Rough figures, taken from calculations and perturbed at random.

Based on approximate hybrid DFT (HSE06), the energy at the Ga site in the second atomic layer of In0.25Ga0.75As relative to the main interface site for the Fe-on-Ga or Fe-on-In substitutional defect at the interface of In0.25Ga0.75As on (001) GaAs (1.56×10¹⁴ per cm²) is estimated at about 0.01 eV.
Going by approximate DFT (r2SCAN), the substitutional impurity energy on the silicon site in the bulk region of Si0.75Ge0.25, referenced to the principal interface site for magnesium occupying germanium or silicon sites at the interface of silicon grown on (001)-oriented Si0.75Ge0.25 (1.66×10¹⁴ per cm²) (remark: the alloy is an ordered stand-in) should be 0.05 eV.
Modelling Te in place of N at the interface of AlN on GaN(0001) (2.85×10¹⁴ per cm²) with approximate hybrid DFT (HSE06), one finds that the energy at the N site in the second atomic layer of GaN relative to the main interface site is about 0.04 eV.
In approximate DFT (r2SCAN), the energy difference ΔE (substitutional site in the 2nd Si atomic plane minus main interfacial site) associated with N in place of Ge or Si at the interface of Si on Si0.75Ge0.25(001) (1.66×10¹⁴ per cm²) (remark: another sort of site lies lower; the alloy is an ordered stand-in; a nearly equal site gives another shift) is about 0.11 eV.
Here the energy at the Al site in the second atomic layer of Al0.25Ga0.75As relative to the main interface site for the Ge-on-Al or Ge-on-Ga substitutional defect at the interface of Al0.25Ga0.75As on (001) GaAs (1.56×10¹⁴ per cm²) is given by approximate DFT (r2SCAN) as about 0.0 eV.
Approximate hybrid DFT (HSE06) puts the substitutional impurity energy on the aluminum site in the bulk region of Al0.25Ga0.75As, referenced to the principal interface site for the Zn-on-Al or Zn-on-Ga substitutional defect at the interface of Al0.25Ga0.75As on (001) GaAs (1.56×10¹⁴ per cm²) at about 0.0 eV.
The short answer is that the approximate DFT (r2SCAN) substitutional impurity energy on the gallium site in the bulk region of GaSb, referenced to the principal interface site for substitutional Be on the Ga site at the InAs/GaSb(001) interface (1.33×10¹⁴ per cm²) is about 0.07 eV.
